Machine-learning estimates, not calculations

Compound, Space group, System, Functional, Remark, Result
sapphire (aluminum(III) oxide), -, substitutional C on the O site complexed with substitutional Li on the Al site (CO–LiAl), ML-predicted HSE06, shallow levels aren't counted, (3-/4-) CTL above the VBM 5.56 eV
monoclinic zirconium(IV) oxide, -, Zr vacancy defect complexed with a Fe interstitial defect (Vac_Zr–Fe_i), estimated HSE06, shallow levels aren't counted, (-/2-) CTL above the VBM 2.27 eV
gallium mononitride, -, substitutional C on the Ga site complexed with a Ga-on-N antisite defect (CGa–GaN), ML-estimated HSE06, -, "complex binding energy (C_Ga⁺ + Ga_N⁴⁺ -> (C_Ga–Ga_N)⁵⁺, positive if bound) 1.39 eV"
aluminium nitride, -, "diffusion of interstitial Y, +1 charge state", ML-estimated r²SCAN, -, migration barrier 1.45 eV
orthorhombic disilicon dinitride oxide, -, "diffusion of interstitial Cd, neutral", surrogate HSE06, -, migration barrier 0.57 eV
zinc-blende SiGe, F-43m, "interstitial K next to interstitial O, an ordered alloy", estimated HSE06, -, "complex binding energy (K_i⁺ + O_i⁰ -> (K_i–O_i)⁺, positive if bound) 0.35 eV"
beta-trisilicon tetranitride, P63/m, substitutional B on the Si site complexed with substitutional Zr on the Si site (BSi–ZrSi), ML-HSE06, shallow levels aren't counted, (2-/3-) CTL above the VBM 5.59 eV
4H-SiC, P63mc, Cl on C's site next to Cl on C's site, estimated HSE06, shallow levels aren't counted, (3+/2+) CTL above the VBM 1.49 eV